Machine-learning estimates for known or invented materials (not simulated directly)

We ran ML-DFT-r2SCAN on rhombohedral K4 N6 O12 Os1 (space group R-3) and found that its static dielectric constant ε_0 is 5.69.

When Ba3CaSi2 (space group Pmc21) is calculated with ML-DFT-r2SCAN, the static dielectric constant ε_0 is 32.6.

When orthorhombic Se3 Tb1 Tl1 Zn1 (space group Cmcm) is calculated with ML-r2SCAN and r2SCAN+rVV10, the static dielectric constant ε_0 is 20.6.

When tetragonal C1 Cd2 Cu1 O5 (space group I4/m) is calculated with ML-r2SCAN and HSE06, the static dielectric constant ε_0 is 11.2.

We ran ML-PBEsol+U on monoclinic Ba1 Lu1 O4 (space group C2/c) and found that its static dielectric constant ε_0 is 13.6.

We ran ML-DFT-r2SCAN on Cu4Zr7S16 (space group R3m) and found that its static dielectric constant ε_0 is 23.8.

When tetragonal In2 S4 Te6 Zn1 (space group I-4) is calculated with ML-r2SCAN and r2SCAN+rVV10, the static dielectric constant ε_0 is 20.1.

We ran ML-r2SCAN and HSE06 on triclinic Ba8 F8 Fe8 O4 S1 Se7 (space group P-1) and found that its static dielectric constant ε_0 is 15.0.

We ran ML-r2SCAN and r2SCAN+rVV10 on monoclinic H2 O8 S1 Sr4 (space group P2_1/c) and found that its static dielectric constant ε_0 is 11.1.

When tetragonal Al1 H1 O4 Sr3 (space group I4/mcm) is calculated with ML-DFT-r2SCAN, the static dielectric constant ε_0 is 17.3.

When tetragonal Cr2 Gd1 Mg1 Ni1 O11 Y1 (space group I-4m2) is calculated with ML-r2SCAN+U, with HSE06's ε∞, the static dielectric constant ε_0 is 12.6.

When rhombohedral ordered MgTe0.5S0.5 (space group R-3m) is calculated with ML-DFT-r2SCAN, the static dielectric constant ε_0 is 19.3.

We ran ML-r2SCAN+U and HSE06 on Hf2SnGeO8 (space group I-42m) and found that its static dielectric constant ε_0 is 18.9.

When triclinic Hf1 Ni24 O40 Sn7 (space group P1) is calculated with ML-r2SCAN+U and HSE06, the static dielectric constant ε_0 is 10.6.

When monoclinic lead(IV) fluoride (PbF4) (space group P2_1/c) is calculated with ML-r2SCAN+U+rVV10 and HSE06, the static dielectric constant ε_0 is 8.5.

When orthorhombic H26 Mg7 Sr6 (space group Immm) is calculated with ML-DFT-r2SCAN, the static dielectric constant ε_0 is 13.8.

When C27H24FeN2 (space group C2/m) is calculated with ML-DFT-r2SCAN, the static dielectric constant ε_0 is 3.81.

We ran ML-r2SCAN and r2SCAN+rVV10 on InBr2 (space group Pnna) and found that its static dielectric constant ε_0 is 13.2.

When hexagonal Ho6 O12 S1 Sc2 Tl2 (space group P6_3/m) is calculated with ML-r2SCAN and r2SCAN+rVV10, the static dielectric constant ε_0 is 20.9.

When FeGeO3 (space group Pnma) is calculated with ML-r2SCAN+U and HSE06, the static dielectric constant ε_0 is 12.5.

When monoclinic Ba2 Ge1 O3 (space group P2_1/m) is calculated with ML-DFT-r2SCAN, the static dielectric constant ε_0 is 18.1.

We ran ML-DFT-r2SCAN on monoclinic Ho3 Nb1 Nd1 O6 S2 (space group C2/c) and found that its static dielectric constant ε_0 is 19.5.

When tetragonal actinium oxide iodide (AcOI) (space group P4/nmm) is calculated with ML-r2SCAN and r2SCAN+rVV10, the static dielectric constant ε_0 is 11.9.

When cubic Cs2 Mg2 O12 S3 (space group P2_13) is calculated with ML-DFT-HSE06, the static dielectric constant ε_0 is 6.7.